crystal; space group; case; method; remark; result
CdS/In0.625Ga0.375As on InP(001); -; -; ML-HSE06 + SOC; this method failed a lab check; VBO (first layer relative to the second layer) -1.4 eV
Ag(111)/1L ZrNCl junction; -; -; ML-r2SCAN+rVV10 with HSE06 band edges; this method failed a lab check; electron barrier height 0.1 eV
monoclinic MgGeO₂(OH)₂; #12; (1 0 0) slab; ML-r2SCAN+rVV10; -; valence band maximum below the vacuum level 6.7 eV
monoclinic Sr₆FeV₂O₁₂; #12; -; ML-r2SCAN+U; -; incompressibility 129 GPa
cubic NdCo₃Ni₅Mo₁₂; #204; point defect Vac(Ni) (q = 0), Ni-rich conditions; ML-DFT-r2SCAN; -; defect formation energy 2.4 eV
amorphous Ge₂Sc₂O₇ on a Si substrate; -; -; ML-r2SCAN with hybrid band edges; "a learned potential made the glass; this method failed a lab check"; CBO (insulator relative to the semiconductor) 1.1 eV
film of VIr₃ on ZnS(001); -; -; ML-DFT-r2SCAN; -; interfacial energy per unit area (γ_int) 1.7 J/m2
Cs2Li2As; P-3m1; -; ML-DFT-r2SCAN; -; plasma energy ħω_p 2.1 eV
cubic Sr₄Bi₆O₁₉; #197; -; ML-DFT-r2SCAN; -; static εr 15
tetragonal Sr₄BiPO; #107; point defect Vac(O), Δμ at the growth limit of lowest defect ΔHf; ML-r2SCAN with HSE06 band edges; further charges may be stable; midgap formation energy 0.1 eV
Ag4Se; P4/nmm; -; ML-r2SCAN+rVV10; -; shear elastic modulus 19 GPa
non-crystalline Ge–Sb–Te–Se (40 at.% Ge, 6 at.% Sb, 36 at.% Te and 18 at.% Se); -; -; ML-r2SCAN+rVV10; a learned potential made the glass; density (d) 5.3 g/cm3
orthorhombic LaCuHf₂N₄; #63; point defect Yb(La); ML-r2SCAN with HSE06 band edges; further charges may be stable; transition level ε(0/−1) measured from the VBM 0.4 eV
TlInTe₂(110) covered by LaTe(100); -; -; ML-r2SCAN+rVV10; this method failed a lab check; work of separation W_sep 0.6 J/m2
monoclinic LiC₂O₃N₂H₃; #11; -; ML-DFT-r2SCAN; -; effective mass of electrons 3 mₑ
Sr2Co2CuRh; P-4m2; -; ML-DFT-r2SCAN; -; plasma energy ħω_p 2.5 eV